CsRb3Mg2Sn2 [P312]; ML-r2SCAN; electron DOS mass mde 0.32 m0
SrAsBS4 [P21/m, #11]; ML-r2SCAN; band gap pressure coefficient -13 meV/GPa